Estimated by a model fitted to DFT

1. cubic SiGe(110) with a cubic MgPd(100) overlayer: surrogate r²SCAN+rVV10 (remark: this method failed a lab check: work of separation) work of separation 2.7 J/m²
2. orthorhombic dinickel silicide (001) with an orthorhombic copper diselenide (010) overlayer: surrogate r²SCAN+rVV10 work of separation 2.1 J/m²